{"compound": "Mg4NiZn3", "space_group": "P4/mmm", "method": "ML-r²SCAN", "plasmonic quality factor −ε_1/ε_2 at 633 nm": 1.43}